# Neural-network predictions (not first-principles results)

C4H8Cl4N3O2P3 [Cc], (010) surface, from the bulk band edges; ML-HSE06; ionization energy: 7.33 eV